Estimates, from a fitted model

Columns: ML-estimated band gap [electronvolts]; ML-estimated formation energy [eV/atom]; ML-estimated static permittivity; ML-estimated high-frequency dielectric constant
CsPb1.6Fe0.4Cl5 is 2.88 -1.53 12 3.58
SrIn2Se2S2 (space group R-3m) is 2.48 -1.22 12 5.7
O4PbRb2Zr is 3.46 -2.31 19 3.78
CsY(TeO3)2 is 3.64 -2.05 11 3.49
HfIn2Na2Te7Tl2 is 0.96 -0.65 24 9.3
Cs2AgIn0.53Au0.47Cl6 is 1.92 -1.45 8 4.39
CsO8S2Tm is 7.50 -2.36 7.6 2.55
RbCd3.8Zn0.2Ga5Se12 is 2.23 -0.80 10 5.9